Estimates, from a fitted model

Columns: ML-estimated ionisation energy [eV]; ML-estimated formation enthalpy [eV/atom]; ML-estimated energy gap [electronvolts]; ML-estimated volume per atom [Å³]
EuNaP, 2.70, -1.0, 0.84, 25.8
In$_7$P$_4$Sb$_3$, 5.20, -0.24, 0.57, 28.9
GeO$_{0.04}$S$_{1.96}$, 7.07, -0.46, 3.45, 24.6
Al$_2$Cs$_3$I$_9$, 6.19, -1.3, 3.90, 45.6
aluminium monosulfide, 6.61, -1.2, 2.64, 20.9
Be$_{0.8}$Cd$_{0.2}$Se, 6.49, -0.9, 3.63, 18.95
Y4O3N2, 4.39, -3.0, 2.95, 14.91
Zn$_9$Ce$_2$Ge$_3$P$_{12}$, 5.28, -0.51, 0.94, 19.74